Neural-network predictions for known or invented materials

β-Al0.5In0.25Ga1.25O3/β-Al0.5Ga1.5O3 heterostructure grown on β-AlIn0.25Ga0.75O3(001) / an ML model of a dielectric-dependent hybrid + SOC (remark: this method failed a lab check) / valence band offset of β-Al0.5In0.25Ga1.25O3 with respect to β-Al0.5Ga1.5O3 0.05 eV
Os(0001) on ZnF2(100) (rutile structure) / ML-r2SCAN+rVV10 with HSE06 band edges / n-type Schottky barrier height 2.23 eV
Ni(001) on NaF(001) (rock salt structure) / ML-r2SCAN+rVV10 with HSE06 band edges / n-type Schottky barrier height 3.70 eV
amorphous 33.6Y2O3·36.1HfO2·17.2Al2O3·13.1La2O3 / ML-r2SCAN with HSE06's shift (remark: a learned potential made the glass; this method failed a lab check) / estimated Tauc gap 5.56 eV
AlAs0.1875P0.8125/Cd0.125Mg0.875S heterostructure grown on GaAs(001) / ML-HSE06 + SOC (remark: this method failed a lab check) / conduction band offset of Cd0.125Mg0.875S with respect to AlAs0.1875P0.8125 0.40 eV
ScTaO4 (scandium tantalate) (P2/c, no. 13), point defect W_Ta / ML-DD-RSH-CAM (remark: further charges may be stable) / (+1/0) defect level above the top of the valence band 4.51 eV
ZnS0.25Te0.75/Hg0.3125Cd0.6875Se on GaAs(001) / ML-HSE06 + SOC (remark: this method failed a lab check) / valence band offset of ZnS0.25Te0.75 with respect to Hg0.3125Cd0.6875Se 0.48 eV
TeIr2O6 (Amm2) / ML-r2SCAN+U / ħω_p 1.78 eV
InGaAs2 (001)/YC2 interface / ML-r2SCAN / areal energy density of the interface -0.34 J/m^2
Tl2Zn2TeSe3 (C2, no. 5) / ML-r2SCANh (remark: without LO-TO splitting) / maximum zone-center phonon frequency (no LO-TO splitting) 205 1/cm
SiAs4Te7 (P212121, no. 19) / ML-r2SCAN / static relative permittivity 33.0
MgHfAsP (Cc), P vacancy / ML-r2SCAN with HSE06 band edges (remark: further charges may be stable) / (0/−1) defect level above the top of the valence band 1.12 eV
(114) Y3Ag4Si4 surface (Immm, no. 71) / ML-r2SCAN / work function φ 4.01 eV
In0.375Ga0.625As/In0.1875Al0.5Ga0.3125As on GaSb(001) / ML-HSE06 + SOC (remark: this method failed a lab check) / conduction band offset of In0.1875Al0.5Ga0.3125As with respect to In0.375Ga0.625As 0.57 eV
LiNb6Cl19 (Cmc21) / ML-r2SCAN+rVV10 / hole mass 8.9 m0
β-Sc2O3/β-Al0.25In0.25Ga1.5O3 heterostructure grown on β-Al1.5Ga0.5O3(010) / an ML model of a dielectric-dependent hybrid + SOC (remark: this method failed a lab check) / valence band offset of β-Sc2O3 with respect to β-Al0.25In0.25Ga1.5O3 0.13 eV
InVO4 (indium vanadate) (Cmcm, no. 63), In–V exchange defect, charge: 0 / ML-r2SCAN / site-exchange energy for two neighboring atoms 3.80 eV
BaNb in contact with a-SiO2 / ML-r2SCAN (remark: a learned potential made the glass; this method failed a lab check) / effective work function 2.80 eV
SrSe (100) (Fm-3m)/SnO2 (100) (P42/mnm) junction, coincidence cell 3 / ML-r2SCAN+rVV10 (remark: this method failed a lab check) / interface separation energy 0.65 J/m^2
ordered ZnTe0.5Se0.5 (P3m1, no. 156), point defect Te_Zn / ML-r2SCAN+rVV10 with HSE06 band edges (remark: further charges may be stable) / (+1/0) defect level above the top of the valence band 0.39 eV
Pa6BCl15 (Im-3m) / ML-r2SCAN+rVV10 / estimated band gap 0.00 eV
CdS/Hg0.1875Zn0.25Cd0.3125Mg0.25Se heterostructure grown on InP(001) / ML-HSE06 + SOC (remark: this method failed a lab check) / valence band offset of CdS with respect to Hg0.1875Zn0.25Cd0.3125Mg0.25Se -0.54 eV
In0.125Ga0.875As/In0.8125Al0.1875P heterostructure grown on In0.25Al0.75As(001) / ML-HSE06 + SOC (remark: this method failed a lab check) / valence band offset of In0.125Ga0.875As with respect to In0.8125Al0.1875P 0.58 eV
(0001) Zr4C2S surface (R-3m, no. 166) / ML-r2SCAN / surface energy γ 1.43 J/m^2
amorphous Ge18Ga11Te38S33 / ML-r2SCAN with HSE06's shift (remark: a learned potential made the glass; this method failed a lab check) / estimated Tauc gap 0.81 eV
(10-1) ordered In0.5Ga0.5S surface (P21/m, no. 11) / ML-r2SCAN+rVV10 / surface energy γ 0.40 J/m^2
Sr3As4 (Fdd2, no. 43), point defect Te_As / ML-HSE06 (remark: further charges may be stable) / (+1/0) defect level above the top of the valence band 0.58 eV
Ga2CS (I-42d) / ML-r2SCAN / r2SCAN-BTE orientationally averaged lattice thermal conductivity at 300 K in the isotopically pure limit 30.2 W m⁻¹ K⁻¹
Ba3Ga8Sn3 (C2/m, no. 12) / ML-r2SCAN / estimated band gap 0.00 eV
Cd2SnSe4 (I-4, no. 82) / ML-r2SCAN / estimated band gap 1.17 eV
K2Cu3Se2Br (R-3m) / ML-r2SCAN+rVV10 / bulk modulus 21.5 GPa
MgSiO3 (magnesium metasilicate) (C2/c, no. 15), point defect Al_Si / ML-r2SCAN with HSE06 band edges (remark: further charges may be stable) / (+1/0) defect level above the top of the valence band 0.30 eV